Estimates, from a fitted model

# ML-estimated thermal conductivity κ [W/m·K]; ML-estimated Young's modulus [gigapascals]; ML-estimated bulk modulus [gigapascals]
GdPdP = 8.8 130 107
Mn$_3$N = 12.3 230 149
ordered Cs$_{0.2}$Na$_{1.8}$O = 2.55 60 45.8
ScAgTe$_2$ = 1.00 54 46.8
YbSbS$_4$ = 1.64 48 41.9
La$_2$Ce$_6$Nb$_2$O$_{17}$ = 1.35 160 121
chromium diarsenide (CrAs$_2$) = 6.4 200 121
ordered Li$_{0.5}$Na$_{0.5}$I = 0.83 24 17.3